Surrogate-model predictions

NiB(111) [Cmcm]/Li$_{2}$S(111) [Fm-3m] interface | ML-predicted r²SCAN+rVV10 (remark: this method failed a lab check: work of separation) | work of separation (WoS): 0.58 J/m2
Mo$_{3}$Ga(110) [Pm-3n]/ZrRh$_{3}$(100) [Pm-3m] interface | ML-predicted r²SCAN+rVV10 | work of separation (WoS): 5.32 J/m2
TiO$_{2}$(100) (rutile structure)/Ti(0001) interface | ML-predicted r²SCAN+rVV10 (remark: this method failed a lab check: a work of adhesion's change between two substrates) | interfacial cleavage energy: 3.29 J/m2
Cu$_{2}$SnTe$_{3}$(121) [Imm2]/MoP(0001) [P-6m2] interface | ML-predicted r²SCAN+rVV10 | work of separation (WoS): 2.84 J/m2
GeO$_{2}$(110) [P4$_{2}$/mnm]/BaO$_{2}$(001) [I4/mmm] interface | ML-predicted r²SCAN+rVV10 | work of separation (WoS): 0.65 J/m2
Na$_{2}$O(111) [Fm-3m]/RbErO$_{2}$(10-14) [R-3m] interface | ML-predicted r²SCAN+rVV10 | work of separation (WoS): 0.57 J/m2
FeCo(110) [Pm-3m]/Zr$_{5}$Ge$_{3}$(0001) [P6$_{3}$/mcm] interface | ML-predicted r²SCAN+rVV10 | work of separation (WoS): 3.46 J/m2
Ni$_{3}$Sn$_{4}$(100) [C2/m]/GaAs(100) [F-43m] interface | ML-predicted r²SCAN+rVV10 (remark: this method failed a lab check: work of separation) | work of separation (WoS): 1.77 J/m2
Fm-3m YH2(110) on Pnma CaTiO3(100) | ML-predicted r²SCAN+rVV10 (remark: this method failed a lab check: work of separation) | work of separation (WoS): 1.86 J/m2
YPt$_{3}$(100) [Pm-3m]/Ru$_{5}$Si$_{3}$(010) [Pbam] interface | ML-predicted r²SCAN+rVV10 | work of separation (WoS): 4.23 J/m2
GaN(110) [F-43m]/Na$_{2}$S(111) [Fm-3m] interface | ML-predicted r²SCAN+rVV10 | work of separation (WoS): 0.55 J/m2
F-43m CuBr(111)A on R-3m MgAl2Se4(0001) | ML-predicted r²SCAN+rVV10 | work of separation (WoS): 0.28 J/m2
Ta$_{2}$C(0001) [P-3m1]/V$_{2}$AlC(0001) [P6$_{3}$/mmc] interface | ML-predicted r²SCAN+rVV10 | work of separation (WoS): 5.78 J/m2
cubic LaSn₃ (100) on top of cubic K₂PtCl₆ (110) | ML-predicted r²SCAN+rVV10 (remark: this method failed a lab check: work of separation) | work of separation (WoS): 1.64 J/m2
MoC(10-10) [P-6m2]/AgGaTe$_{2}$(103) [I-42d] interface | ML-predicted r²SCAN+rVV10 (remark: this method failed a lab check: work of separation) | work of separation (WoS): 1.36 J/m2
PtTe(0001) [R-3m]/TaN(10-11) [P-62m] interface | ML-predicted r²SCAN+rVV10 | work of separation (WoS): 1.12 J/m2
La$_{4}$O$_{4}$Se$_{3}$(100) [Amm2]/La$_{2}$O$_{3}$(0001) [P-3m1] interface | ML-predicted r²SCAN+rVV10 | work of separation (WoS): 0.68 J/m2
Sb$_{2}$TeSe$_{2}$(0001) [R3m]/V$_{2}$O$_{5}$(001) [P2$_{1}$/m] interface | ML-predicted r²SCAN+rVV10 | work of separation (WoS): 0.32 J/m2
YH$_{2}$(110) [Fm-3m]/ScGe(010) [Cmcm] interface | ML-predicted r²SCAN+rVV10 | work of separation (WoS): 1.77 J/m2
P21/c Co2Al9(001) on Ibam SiSe2(010) | ML-predicted r²SCAN+rVV10 (remark: this method failed a lab check: work of separation) | work of separation (WoS): 0.72 J/m2
SrHg(110) [Pm-3m]/Co(10-10) [P6$_{3}$/mmc] interface | ML-predicted r²SCAN+rVV10 | work of separation (WoS): 2.4 J/m2
Co(110) [Fm-3m]/SrY$_{2}$O$_{4}$(100) [Pnma] interface | ML-predicted r²SCAN+rVV10 (remark: this method failed a lab check: work of separation) | work of separation (WoS): 1.09 J/m2
CaMoO$_{4}$(001) (scheelite type)/Hf(0001) interface | ML-predicted r²SCAN+rVV10 (remark: this method failed a lab check: a work of adhesion's change between two substrates) | interfacial cleavage energy: 2.91 J/m2
TiC(100) [Fm-3m]/Co$_{2}$MnSn(100) [Fm-3m] interface | ML-predicted r²SCAN+rVV10 | work of separation (WoS): 4.75 J/m2